Estimates for ideal, clean interfaces

[ML-estimated r2SCAN+rVV10] PtSi (011)/Ti2GaN (0001): interface separation energy = 4.11 J/m²
[ML-estimated r2SCAN+rVV10] NdB3O6 (10-1)/KNbO3 (100): interface separation energy = 0.62 J/m²
[ML-estimated r2SCAN+rVV10] Hf (10-10)/SrGa4 (103): interface separation energy = 2.55 J/m²
[ML-estimated r2SCAN+rVV10] Im-3m Ir3Ge7(110) on I-42d ZnSnAs2(110) (remark: this method failed a lab check: work of separation): interface separation energy = 1.79 J/m²
[ML-estimated r2SCAN+rVV10] Pm-3m NdHg(110) on Cmcm Zr3AlN(010): interface separation energy = 2.67 J/m²
[ML-estimated r2SCAN+rVV10] Pm-3m NbRh3(100) on I4/mmm Cs2HgO2(110) (remark: this method failed a lab check: work of separation): interface separation energy = 2.31 J/m²
[ML-estimated r2SCAN+rVV10] I4/mmm TiAl3(112) on P21/c Bi2O3(010) (remark: this method failed a lab check: work of separation): interface separation energy = 1.26 J/m²
[ML-estimated r2SCAN+rVV10] NbTe4 (100)/BaS3 (001) (remark: this method failed a lab check: work of separation): interface separation energy = 0.32 J/m²
[ML-estimated r2SCAN+rVV10] tetragonal ZrO2 (100)/Li2S (111): interface separation energy = 1.28 J/m²
[ML-estimated r2SCAN+rVV10] I4/m Ti4O5(100) on P63/mmc Ti2AlC(0001): interface separation energy = 3.06 J/m²
[ML-estimated r2SCAN+rVV10] P63/mmc Nb2AlC(0001) on R3c BiAlO3(11-20) (remark: this method failed a lab check: work of separation): interface separation energy = 3.95 J/m²
[ML-estimated r2SCAN+rVV10] GaAs (111)B/KYS2 (0001): interface separation energy = 0.68 J/m²
[ML-estimated r2SCAN+rVV10] Ta3Al2C (110)/LaMg (110): interface separation energy = 2.79 J/m²
[ML-estimated r2SCAN+rVV10] AgLaOS (001)/LaOS (201): interface separation energy = 0.98 J/m²
[ML-estimated r2SCAN+rVV10] SrAg5 (10-10)/NaTmS2 (10-14) (remark: this method failed a lab check: work of separation): interface separation energy = 1.14 J/m²
[ML-estimated r2SCAN+rVV10] TiSi (110) (FeB type) with a Ga (010) overlayer (remark: this method has passed no lab check, and failed one on pairs that react): work of interfacial separation per unit area = 2.08 J/m²
[ML-estimated r2SCAN+rVV10] Ge2ON2 (110)/CuBSe2 (101): interface separation energy = 1.09 J/m²
[ML-estimated r2SCAN+rVV10] P-3m1 Sm2O2S(01-11) on R-3m SnSb2Te4(0001): interface separation energy = 0.29 J/m²
[ML-estimated r2SCAN+rVV10] Hf (0001)/IrGe (001): interface separation energy = 4.43 J/m²
[ML-estimated r2SCAN+rVV10] Co2MnSi (110)/ZnSnP2 (110) (remark: this method failed a lab check: work of separation): interface separation energy = 2.43 J/m²
[ML-estimated r2SCAN+rVV10] MoB (110) (α-MoB type) with a Cu (111) overlayer (remark: this method has passed no lab check, and failed one on pairs that react): work of interfacial separation per unit area = 3.48 J/m²
[ML-estimated r2SCAN+rVV10] MgNb2O6 (100)/Ca2GeO4 (010): interface separation energy = 1.76 J/m²
[ML-estimated r2SCAN+rVV10] K2SO4 (100)/hexagonal BN (0001): interface separation energy = 0.22 J/m²
[ML-estimated r2SCAN+rVV10] ScAl3 (110)/Sb2Te3 (0001) (remark: this method failed a lab check: work of separation): interface separation energy = 1.09 J/m²
[ML-estimated r2SCAN+rVV10] Fm-3m Rb2O(100) on R-3m NaErS2(0001): interface separation energy = 0.89 J/m²
[ML-estimated r2SCAN+rVV10] P63/mmc Ti3SiC2(0001) on Fm-3m LuS(100): interface separation energy = 2.49 J/m²
[ML-estimated r2SCAN+rVV10] PdAs2 (111)/Ca2PI (0001) (remark: this method failed a lab check: work of separation): interface separation energy = 0.57 J/m²
[ML-estimated r2SCAN+rVV10] KrF2 (101)/LaCuO2 (01-12): interface separation energy = 2.19 J/m²
[ML-estimated r2SCAN+rVV10] Pd (111)/MgAu (111): interface separation energy = 2.96 J/m²
[ML-estimated r2SCAN+rVV10] TiSi (110)/YAg (100): interface separation energy = 2.87 J/m²
[ML-estimated r2SCAN+rVV10] Pt3Ge2 (001)/PdHg (110): interface separation energy = 1.72 J/m²
[ML-estimated r2SCAN+rVV10] Im-3m Na(111) on P63/mmc Ti(0001): interface separation energy = 1.24 J/m²